Values estimated by a neural network:

We ran ML-r2SCAN+rVV10 on R3m CsGeI3(11-20) on P63/mmc PtSn(10-10) (remark: this method failed a lab check) and found that its work of separation is 0.44 J/m².
We ran ML-r2SCAN+rVV10 on cubic SnF3(111) on top of tetragonal PrSF(001) (remark: this method failed a lab check) and found that its work of separation is 0.60 J/m².
When cubic CsAu(110) on top of monoclinic VS4(11-1) is calculated with ML-r2SCAN+rVV10 (remark: this method failed a lab check), the work of separation is 0.39 J/m².
When cubic Co2MnSi(110) on top of cubic OsSi(100) is calculated with ML-r2SCAN+rVV10 (remark: this method failed a lab check), the work of separation is 4.21 J/m².
When monoclinic CuAl(11-2) on top of cubic SrZrO3(110) is calculated with ML-r2SCAN+rVV10 (remark: this method failed a lab check), the work of separation is 1.55 J/m².
When cubic ScAuSn(100) on top of SiO2(100) [P41212] is calculated with ML-r2SCAN+rVV10 (remark: this method failed a lab check), the work of separation is 2.36 J/m².
We ran ML-r2SCAN+rVV10 on tetragonal TaAs(001) on top of hexagonal Tb(0001) (remark: this method failed a lab check) and found that its work of separation is 3.78 J/m².
When fcc Au(110) on top of cubic SrO(100) is calculated with ML-r2SCAN+rVV10 (remark: this method failed a lab check), the work of separation is 1.03 J/m².
We ran ML-r2SCAN+rVV10 on cubic HfW2(110) on top of β-Ba2TiO4(10-1) (remark: this method failed a lab check) and found that its work of separation is 2.14 J/m².
When Pnma Co2Si(001) on P6422 TaSi2(0001) is calculated with ML-r2SCAN+rVV10 (remark: this method failed a lab check), the work of separation is 4.62 J/m².
We ran ML-r2SCAN+rVV10 on cubic ScB12(100) on top of orthorhombic Sr2Si(001) (remark: this method failed a lab check) and found that its work of separation is 1.97 J/m².
We ran ML-r2SCAN+rVV10 on cubic Cu3NbS4(100) on top of C15 HfMo2(100) (remark: this method failed a lab check) and found that its work of separation is 3.03 J/m².
When R-3m Ba2NF(0001) on P63/mmc Sc2O2S(0001), fit 2 is calculated with ML-r2SCAN+rVV10 (remark: this method failed a lab check), the work of separation is 0.70 J/m².
When tetragonal Ba2HfS4(001) on top of double perovskite Ca3WO6(001) is calculated with ML-r2SCAN+rVV10 (remark: this method failed a lab check), the work of separation is 1.11 J/m².
We ran ML-r2SCAN+rVV10 on fcc Pt(111) on top of Ba3Mo2O9(01-12) [R-3c] (remark: this method failed a lab check) and found that its work of separation is 0.85 J/m².
When R-3 BiI3(0001) on Fd-3m Si(110), fit 2 is calculated with ML-r2SCAN+rVV10 (remark: this method failed a lab check), the work of separation is 0.49 J/m².
When cubic Ir(110) on top of cubic OsSi(110) is calculated with ML-r2SCAN+rVV10 (remark: this method failed a lab check), the work of separation is 5.40 J/m².
When tetragonal SnO2(100) on top of tetragonal TiAlN2(110) [rock salt (100)], fit 2 is calculated with ML-r2SCAN+rVV10 (remark: this method failed a lab check), the work of separation is 2.42 J/m².
When orthorhombic InS(010) on top of fluorite CaF2(110) is calculated with ML-r2SCAN+rVV10 (remark: this method failed a lab check), the work of separation is 0.41 J/m².
When rhombohedral RbNdS2(0001) on top of trigonal SnSe2(0001) is calculated with ML-r2SCAN+rVV10 (remark: this method failed a lab check), the work of separation is 0.33 J/m².
We ran ML-r2SCAN+rVV10 on fcc Pt(111) on top of orthorhombic ZnSb(100), fit 3 (remark: this method failed a lab check) and found that its work of separation is 2.55 J/m².
We ran ML-r2SCAN+rVV10 on cubic HoTe(100) on top of monoclinic Li3TaO4(001) (remark: this method failed a lab check) and found that its work of separation is 0.69 J/m².
When cubic BAs(110) on top of rhombohedral KLaTe2(11-20), fit 2 is calculated with ML-r2SCAN+rVV10 (remark: this method failed a lab check), the work of separation is 0.57 J/m².
We ran ML-r2SCAN+rVV10 on eulytite-type Bi4Ge3O12(100) on top of rhombohedral Sb(0001) (remark: this method failed a lab check) and found that its work of separation is 0.39 J/m².
When R-3m KLuS2(10-14) on I23 Bi12GeO20(110) is calculated with ML-r2SCAN+rVV10 (remark: this method failed a lab check), the work of separation is 0.84 J/m².
We ran ML-r2SCAN+rVV10 on α-SrTa2O6(100) on top of cubic Ge(100) (remark: this method failed a lab check) and found that its work of separation is 0.91 J/m².
When hexagonal WC(10-10) on top of monoclinic Al2Ge2O7(100) is calculated with ML-r2SCAN+rVV10 (remark: this method failed a lab check), the work of separation is 0.77 J/m².
When Pnma NiSi(001) on F-43m InP(100) is calculated with ML-r2SCAN+rVV10 (remark: this method failed a lab check), the work of separation is 2.06 J/m².
We ran ML-r2SCAN+rVV10 on Fd-3m ZnAl2O4(110) on Pbcn BiVO4(001) (remark: this method failed a lab check) and found that its work of separation is 1.68 J/m².
We ran ML-r2SCAN+rVV10 on tetragonal Hf3Te2(001) on top of 4H SiC(11-20) (remark: this method failed a lab check) and found that its work of separation is 0.56 J/m².
We ran ML-r2SCAN+rVV10 on trigonal Ta2C(01-11) on top of tetragonal AgInSe2(103) (remark: this method failed a lab check) and found that its work of separation is 2.11 J/m².
When trigonal BaMg2Bi2(0001) on top of orthorhombic Ba2ZnSb2(011) is calculated with ML-r2SCAN+rVV10 (remark: this method failed a lab check), the work of separation is 0.77 J/m².